crystalline AlZr on amorphous Al2O3 with 4.5 O/nm² between them / ML-DFT (r2SCAN) (remark: a learned potential made the glass; this method failed a lab check) / WF_eff: 3.56 eV
CuGa2O4 (copper(II) gallate) (space group Cm), neutral O vacancy, O-rich / ML-DFT (r2SCAN) / defect formation enthalpy ΔHf: 3.32 eV
gallium-germanium-selenium-sulfur glass (9 at.% Ga, 27 at.% Ge, 9 at.% Se and 55 at.% S) / ML-r2SCAN+D3 (remark: a learned potential made the glass) / energy of formation: -0.35 eV per atom
Ca3Mg4In4 (space group Immm), (121) surface / ML-DFT (r2SCAN) / H adsorption energy (r2SCAN): -0.53 eV